Estimated by a model fitted to DFT

Formula	Space group	System	Functional	Rate-limiting migration barrier [eV]
AlAs	F-43m	interstitial Sn diffusion, zinc-blende, charge +1	ML-r2SCAN	1.28
Sc2O3	Ia-3	substitutional Li on the Sc sublattice diffusing with a Sc vacancy carrying total charge -5, bixbyite	ML-estimated r2SCAN	1.93